GdTaO4(001)/ZnPdF6(01-12) by ML-r²SCAN+rVV10 with HSE06 band edges (remark: 4f levels left out) => barrier height for holes going from GdTaO4 to ZnPdF6 1.63 eV
BInS3 in Cc by ML-HSE06 => estimated E_gap 2.79 eV
KInW2O8 in P-3m1, (0001) surface by ML-r²SCAN+rVV10 => ionization energy 7.00 eV
MgNb2O6 in Pbcn, interstitial H atom by ML-DD-RSH-CAM (remark: further charges may be stable) => (+/0) donor level above the valence band 4.88 eV